Rough figures, taken from calculations and perturbed at random

monoclinic HfO$_2$ (space group P2$_1$/c), Sc$_{Hf}$–Si$_{Hf}$ complex / approximate HSE06 hybrid DFT (remark: the host may rearrange around Sc_Hf–Si_Hf(+1)) / (+/0) charge transition level above the VBM 0.55 eV
diamond cubic Si (space group Fd-3m), Al on Si's site next to Sn on Si's site / approximate HSE06 hybrid DFT (remark: Al_Si–Sn_Si(0) may not be converged) / (0/-) charge transition level above the VBM 0.33 eV